Estimated by a model fitted to DFT

crystal	symmetry	system	method	result
CdTe	F-43m	diffusing Sb interstitials [+3], zinc-blende	ML-predicted HSE06	migration enthalpy 1.01 eV
HfO2	Pca21	interstitial Ru atoms, q = +4, polar orthorhombic	ML-HSE06	diffusion barrier 3.2 eV
ZrSiO4	-	interstitially diffusing Ge with charge 0, zircon-type	ML-estimated r2SCAN	long-range migration barrier 0.41 eV
La2O3	-	P(O) diffusing via V(O) [-1], hexagonal	estimated r2SCAN	migration barrier 2.76 eV
CaF2	-	diffusing Co interstitials carrying total charge +3, fluorite-type	ML-HSE06	migration barrier 2.57 eV
C	Fd-3m	vacancy-mediated O_C (V_C partner) in charge state -2, diamond-cubic	ML-HSE06	kinetic barrier to long-range diffusion 5.78 eV
ZrO2	P21/c	interstitial Co atoms in charge state +2, monoclinic	surrogate r2SCAN	migration barrier 3.16 eV
GaAs	-	Ta interstitial with charge +2, zinc-blende	ML-predicted r2SCAN	hopping barrier for long-range diffusion 1.89 eV
rock-salt TiC	-	Ge_C–V_C complex	ML-predicted r2SCAN	migration barrier 4.6 eV
germanium	-	Si(i) carrying total charge 0	estimated HSE06	activation energy for migration 0.55 eV
Mo	Im-3m	Zn hopping via vacancies, bcc, on Mo's site, paired with a vacancy of Mo	ML-estimated r2SCAN	migration enthalpy 1.53 eV
GaP	-	I interstitial [-1], zinc-blende	surrogate r2SCAN	migration barrier 0.98 eV
LaAlO3	-	Ca_int in the +2 charge state, rhombohedral	estimated HSE06	migration barrier 1.54 eV
TiO2	I41/amd	Hf migration by the interstitial mechanism, anatase, charge +2	estimated HSE06	diffusion barrier 1.82 eV
zinc-blende ZnTe	-	Fe_Zn-V_Zn pair in charge state +1	estimated HSE06	rate-limiting migration barrier 1.58 eV
AlN	P63mc	interstitial As diffusion, wurtzite, charge +1	estimated HSE06	hopping barrier for long-range diffusion 1.15 eV
BeO	P63mc	F migration by the vacancy mechanism, wurtzite, on O's site, paired with a vacancy of O, charge +1	surrogate r2SCAN	rate-limiting migration barrier 4.65 eV
wurtzite ZnO	-	vanadium hopping between interstitial positions, charge state +4	ML-estimated r²SCAN	migration barrier 1.38 eV
Ga2O3	C2/m	W hopping via vacancies, β-phase, on Ga's site, paired with a vacancy of Ga, charge 0	ML-estimated r2SCAN	activation energy for migration 2.93 eV
GaN	P63mc	mobile interstitial P carrying total charge +5, wurtzite	ML-predicted r2SCAN	long-range migration barrier 2.36 eV
silicon	-	interstitial Cr atoms in the +3 charge state	surrogate HSE06	migration barrier 1.29 eV
AlAs	-	Ge atom at an interstitial site [+1], zinc-blende	estimated r2SCAN	activation energy for migration 1.08 eV
BN	P63/mmc	diffusing Lu interstitials with charge +1, hexagonal	ML-r2SCAN	migration barrier 0.34 eV
3C-SiC	-	Na_C–V_C complex with charge +1	ML-HSE06	migration barrier 5.35 eV